formula	method	remark	work of separation with slabs frozen at the interface geometry [J/m2]
Re3Mn in contact with ZrO2, with 2 interfacial O atoms per nm²	ML-DFT-r2SCAN	a learned potential made the glass	2.9